Surrogate-model predictions

According to estimated r2SCAN, the Hf_Y-V_Y pair with charge -2 in Y2O3 (space group Ia-3) (bixbyite) has a long-range migration barrier of 3.18 eV.
According to estimated HSE06, the C_N-Mg_Si pair in β-Si3N4 has a binding energy associated with C_N(+1) + Mg_Si(-1) → C_N–Mg_Si(0) of 1.28 eV.
According to ML-predicted HSE06, C on As's site next to K on Ga's site in zinc-blende GaAs has a binding energy in the neutral charge state of 0.77 eV.
According to estimated HSE06, the first-neighbour pair formed by Hf at a site normally held by La and Y occupying one Al site in rhombohedral LaAlO3 (space group R-3c) has a binding energy when E_F lies at the conduction band's bottom of 0.35 eV.
At the surrogate HSE06 level, Ba in place of one Ga atom paired with a Mn_Ga substitution in wurtzite GaN shows a binding energy of the pair in charge state 0 of 1 eV.
At the ML-estimated HSE06 level, the 1NN complex of La on the Ti sublattice with a single Ga atom replacing Ti in anatase TiO2 (space group I41/amd) (remark: shallow levels aren't counted) shows a thermodynamic charge transition level (-1/-2) from the valence band of 1.33 eV.
At the ML-predicted HSE06 level, As replacing a Si atom next to substitutional B on the Si sublattice in silicon shows a binding energy at E_F = mid-gap of 0.37 eV.
At the ML-HSE06 level, the Se_N-Li_i complex in wurtzite AlN shows a binding energy with the Fermi level at mid-gap of -0.43 eV.
According to ML-predicted r2SCAN, Ta_i, q = +3 in HfSiO4 (zircon-type) has a long-range migration barrier of 0.63 eV.
At the ML-estimated HSE06 level, a complex of Al replacing a C atom and In at a C site in C (space group Fd-3m) shows a complex binding energy for total charge -1 of 0.98 eV.
At the estimated r2SCAN level, interstitial Zr, q = +1 in bulk 2H-WSe2 shows a hopping barrier for long-range diffusion of 1.8 eV.
According to ML-HSE06, the nearest-neighbour pair of substitutional F on the O site and Nb occupying one Mg site in rock-salt MgO (remark: shallow levels aren't counted) has a (0/-1) level measured from the valence band maximum of 6.52 eV.
According to surrogate HSE06, the Re_Be-V_Be pair, q = -1 in BeO (space group P63mc) (wurtzite) has a hopping barrier for long-range diffusion of 2.6 eV.
At the ML-HSE06 level, Ga replacing an Al atom next to a Re_Al substitution in θ-Al2O3 (remark: shallow levels aren't counted) shows a ε(+1/0) above the valence band maximum of 4.02 eV.
At the ML-HSE06 level, a complex of Si in place of one O atom and an Y atom occupying a Hf site in monoclinic HfO2 (space group P21/c) shows a binding energy for E_F pinned at mid-gap of 1 eV.
According to ML-estimated HSE06, substitutional Bi on the C site immediately neighbouring a single S atom replacing Si in 3C-SiC has a defect-pair binding energy for Bi_C(+1) + S_Si(+1) → Bi_C–S_Si(+2) of 0.48 eV.
According to ML-estimated HSE06, palladium migration by the interstitial mechanism in Ga2O3 (space group C2/m) (β-phase, charge +1) has a hopping barrier for long-range diffusion of 0.3 eV.
At the surrogate HSE06 level, one K atom in an interstitial position immediately neighbouring an empty Si lattice site in zircon-type ZrSiO4 (remark: shallow levels aren't counted) shows a thermodynamic charge transition level (+1/0) from the valence band of 1.68 eV.
According to estimated r2SCAN, the Ba interstitial in the +2 charge state in YOF (rhombohedral) has an energy barrier for diffusion (excluding formation) of 2.07 eV.
According to ML-estimated HSE06, the O vacancy paired with interstitial Li in quartz (SiO2) (space group P3221) has a binding energy with the Fermi level at the valence band's top of -1.63 eV.
According to ML-HSE06, a single N atom replacing Si paired with one Sb atom in place of a host Si atom at nearest-neighbour distance in SiGe, ordered as zinc blende (the real alloy is random) (remark: shallow levels aren't counted) has a transition level for +1/0 relative to the VBM of 0.33 eV.
At the ML-HSE06 level, a S atom occupying a P site next to a N interstitial in zinc-blende InP (space group F-43m) shows a fixed-charge binding energy for S_P(+1) + N_i(+1) → S_P–N_i(+2) of -0.41 eV.
At the ML-HSE06 level, a complex of a zinc-site vacancy and the vanadium interstitial in zincite (zinc monoxide) shows an Eb (positive if bound) for V_Zn′ + vanadium_i^••• -> (V_Zn-vanadium_i)^•• of 4.15 eV.
At the ML-predicted HSE06 level, interstitial Cr with one P atom in place of a host Se atom as its nearest neighbour in zinc-blende ZnSe shows a binding energy (positive if they attract) (P_Se(-1) + Cr_i(+1) → P_Se–Cr_i(0)) of 0.82 eV.